Formula, Symmetry, Theory, Electron-phonon resistivity at 300 K [micro-ohm cm]
SnCu2Li, Fm-3m, ML-DFT-r2SCAN, 6.7
Ag3InS4, Pbca, ML-DFT-r2SCAN, 78
FeSi2, Fm-3m, ML-DFT-r2SCAN, 25.0
Ti2HfSi2, P4/mbm, ML-DFT-PBEsol, 29.1